ML-DFT-r2SCAN gives MgZrSn4 (space group Imm2) a lowest plasma frequency of 3.60 eV.
ML-DFT-r2SCAN predicts that Hf3Cu5P4 (space group Pm) has a lowest plasma frequency of 2.12 eV.